zinc selenide–Mg<sub>0.0625</sub>Zn<sub>0.9375</sub>Se heterointerface, (001) orientation, at the in-plane lattice constant of ZnSe by ML-HSE06+SOC -> predicted bandgap of ZnSe 2.35 eV
In0.375Ga0.625As0.8125Sb0.1875/GaSb on GaSb(001) by ML-HSE06+SOC -> predicted bandgap of In<sub>0.375</sub>Ga<sub>0.625</sub>As<sub>0.8125</sub>Sb<sub>0.1875</sub> 0.192 eV
Cd<sub>0.3125</sub>Mg<sub>0.6875</sub>S<sub>0.8125</sub>Se<sub>0.1875</sub>–ZnSe<sub>0.625</sub>S<sub>0.375</sub> heterointerface, (001) orientation, at the in-plane lattice constant of InP by ML-HSE06+SOC -> predicted bandgap of Cd<sub>0.3125</sub>Mg<sub>0.6875</sub>S<sub>0.8125</sub>Se<sub>0.1875</sub> 3.19 eV
In0.25Al0.75P/GaAs0.4375P0.5625 on ZnSe(110) by ML-HSE06+SOC -> predicted bandgap of In<sub>0.25</sub>Al<sub>0.75</sub>P 2.18 eV